# Learned estimates of DFT results for materials that may not exist

## Ag₃Au₂Ge (Fd3̄m, #227)
ML-DFT (r2SCAN) results
average linear thermal expansion coefficient at 300 K: 22 ppm/K

## 3C-SiC (001) contacted by TiN
ML-DFT (r2SCAN) results
areal energy density of the interface: 2.0 J/m2

## La2Rh4In3As (P-4m2)
ML-DFT (r2SCAN) results
bulk modulus: 112 GPa

## Ir (111) bonded to YF₃ (010) (β-YF3 type)
ML-r2SCAN+rVV10 with HSE06 band edges results
Φ_Bn: 4.5 eV

## LaCaO3 (Cmme)
ML-r2SCAN+U results
estimated E_gap: 2.0 eV

## monolayer ZrS₃ in contact with Ti (0001)
ML-r2SCAN+rVV10 results
unrelaxed work of adhesion: 6.5 J/m2

## CuAu2TaTe4 (I222), interstitial H
an ML model of the study of a defect (r2SCAN+rVV10, against HSE06's band edges) results
remark: further charges may be stable
E_form (mid-gap Fermi level, growth conditions favoring the defect): 1.3 eV

## Pd (Fm-3m), dilute F solute
ML-DFT (r2SCAN) results
ΔH_sol (elemental solute reference): 0.2 eV

## SiGe (001) contacted by Yb₃Si₅
ML-r2SCAN with HSE06 band edges results
remark: this method failed a lab check
Φ_Bn: 0.4 eV

## K0.5Ag0.5Nb0.75Sb0.25O3/NaSbO3 on SrSnO3(001)
an ML model of a dielectric-dependent hybrid + spin-orbit coupling results
remark: this method failed a lab check
conduction-band offset (NaSbO₃ minus K₀.₅Ag₀.₅Nb₀.₇₅Sb₀.₂₅O₃): -0.8 eV

## KTi₂H₃O₃ in bilayer form
ML-r2SCAN+rVV10 results
remark: this method failed a lab check
W_sep: 0.41 J/m2

## amorphous Y56Si44 oxynitride with 62% N
ML-DFT (r2SCAN) results
remark: a learned potential made the glass
static relative permittivity: 16

## non-crystalline As₃₃N₃₁H₃₆ (at.%, mass density 2.465 g cm⁻³)
ML-r2SCAN+rVV10 results
remark: a learned potential made the glass
formation energy per atom (E_form): -0.1 eV per atom

## Ga2Al4O9 (C2/m)
ML-r2SCANh results
remark: without LO-TO splitting
highest phonon wavenumber at q = 0 (without LO–TO splitting): 893 1/cm

## non-crystalline Si₉₂H₈ (mass density 2.199 g cm⁻³)
ML-r2SCAN+rVV10 results
remark: a learned potential made the glass
Young modulus: 105 GPa

## Ga₃Sr₃SbSi₂O₁₄ (P321, #150), H at an interstitial site (Hᵢ)
an ML model of the study of a defect (r2SCAN, against HSE06's band edges, with one trapped carrier's self-interaction removed) results
remark: further charges may be stable
E_form (mid-gap Fermi level, growth conditions favoring the defect): 0.5 eV